ML estimates for possibly hypothetical materials (not simulated directly).

Calculations on amorphous SiO2/HfO2 with an oxide layer of 75% Ca and 25% P with ML-DFT-r2SCAN (remark: a learned potential made the glass; this method failed a lab check; the HfO2 is largely crystalline) yield a threshold voltage shift ΔV_th of -0.71 V.

Calculations on Ag2ZnGeTeS3(010) surface (Cm, monoclinic) with ML-DFT-r2SCAN yield an E_vac − E_VBM of 5.8 eV.

Calculations on LaYTiO5(100) surface (P2_1/c, monoclinic) with ML-DFT-r2SCAN yield a surface energy γ of 1.0 J/m2.

With ML-DFT-r2SCAN, we obtain for Cd4SiAs2Se3 (I-4m2, tetragonal) (temperature: 300) a directionally averaged lattice thermal conductivity κ_l at room temperature for a monoisotopic composition (Peierls–Boltzmann equation, r2SCAN) of 4 W m⁻¹ K⁻¹.

With ML-DFT-r2SCAN, we obtain for Ba2SrAl3BN6 (P2/c, monoclinic) a modulus of rigidity of 51 GPa.

With ML-r2SCAN+rVV10, we obtain for amorphous Al0.8Zn0.1P0.06Y0.04O0.77N0.49 (remark: a learned potential made the glass) a mass density of 3.4 g/cm³.

Calculations on TbTiO3Cl(10-1) surface (C2/m, monoclinic) with ML-DFT-r2SCAN (remark: 4f levels left out) yield an E_vac − E_VBM of 7.3 eV.

Calculations on AgPS4 (Cmme) with ML-r2SCAN+rVV10 yield a directionally averaged lattice thermal conductivity κ_l at room temperature for a monoisotopic composition (Peierls–Boltzmann equation, r2SCAN) of 1.4 W m⁻¹ K⁻¹.

Calculations on a neutral Ir monovacancy in PtIrTe4 (P2/m, monoclinic) (Ir-rich conditions) with ML-r2SCAN+rVV10 yield a ΔE_f of 2.1 eV.

With ML-HSE06, on the structure from r2SCAN+rVV10, we obtain for Tl2Cu2HfS4 (C2/m, monoclinic) an ion-clamped dielectric constant from the HSE06 hybrid functional of 9.

Calculations on the (001) surface of Y2PdP (Pnma) with ML-DFT-r2SCAN yield an electron work function of 3.2 eV.

With ML-DFT-r2SCAN, we obtain for SrGd2PtO5 (P4/mbm) (remark: without LO-TO splitting) an ω_max(Γ) of 735 1/cm.